Estimates, from a fitted model

Columns: ML-estimated in-plane lattice constant [Å]; ML-estimated bulk modulus [GPa]; ML-estimated formation energy [eV per atom]; ML-estimated total thermal conductivity [W/(m K)]; ML-estimated Debye characteristic temperature [K]
calcium iron carbide (CaFe2C2) (space group I4/mmm), 3.693, 110, -0.12, 7.7, 440
Ca-Cu-Ga compound CaCuGa3 (space group I4mm), 4.252, 68, -0.40, 40, 319
Cs2RbF4 (space group I4/mmm), 6.162, 21.8, -2.6, 0.69, 158
Cu4BiAsO (space group I4mm), 4.927, 86, -0.27, 5.5, 186
Zr-Tm-Mg compound ZrTmMg (space group P4/nmm), 3.841, 57, -0.08, 12, 236
Mg1.9Li0.1Ge0.8Sn0.2 (space group Fm-3m), 7.25, 50, -0.35, 3.0, 436
AlNiO5P (space group P3121), 7.13, 94, -2.6, 4.3, 577
Sr2CdO2F2 (space group I4/mmm), 3.876, 85, -3.0, 2.2, 355
YbTeCl4 (space group F-43m), 10.63, 19.9, -1.7, 1.0, 157
MAX-phase Zr2InN, 3.296, 157, -1.2, 21, 404
Dy4PdSn (space group F-43m), 9.97, 63, -0.70, 1.9, 199
Nb3CsCl4O3 (space group P31c), 7.02, 36.8, -2.2, 1.9, 240
BaFeAl (space group I4/mmm), 4.662, 30.1, -0.09, 2.8, 185
Fe-Rh-Mn-Sn compound FeRhMnSn (space group F-43m), 6.075, 146, -0.29, 7.2, 282
europium silver germanide (EuAgGe) (space group P-62m), 7.35, 63, -0.58, 1.5, 221
Bi1.75Sb0.25Te2.48Se0.52 (space group R-3m), 4.300, 39.5, -0.19, 0.9, 162